Surrogate-model predictions

Q: What does ML-r2SCAN+rVV10 give for P63/mmc YSF(0001) on P-3m1 MgCl2(0001)?
A: The ideal work of separation is 0.19 J/m².

Task: estimate the ML-r2SCAN+rVV10 result for Im-3m W(110) on P212121 KAs(001) (remark: this method failed a lab check: work of separation).
Answer: ideal work of separation 0.66 J/m²

Q: What does ML-r2SCAN+rVV10 give for cubic MgSe2(110) deposited on cubic SnF3(100)?
A: The ideal work of separation is 0.76 J/m².

Q: What does ML-r2SCAN+rVV10 give for P21/c MoO2(100) on Pm-3m ScPt3(111)?
A: The ideal work of separation is 2.46 J/m².

Task: estimate the ML-r2SCAN+rVV10 result for cubic niobium carbide (100) deposited on hexagonal thulium(10-10).
Answer: ideal work of separation 2.76 J/m²

Task: estimate the ML-r2SCAN+rVV10 result for cubic mercuric fluoride (100) deposited on tetragonal K2MgH4(001).
Answer: ideal work of separation 0.91 J/m²

Task: estimate the ML-r2SCAN+rVV10 result for orthorhombic titanium digermanide (111) deposited on cubic strontium titanate (100) (remark: this method failed a lab check: work of separation).
Answer: ideal work of separation 0.87 J/m²

Q: What does ML-r2SCAN+rVV10 give for Fm-3m HfN(100) on Pm-3m TiRe(111)?
A: The ideal work of separation is 3.8 J/m².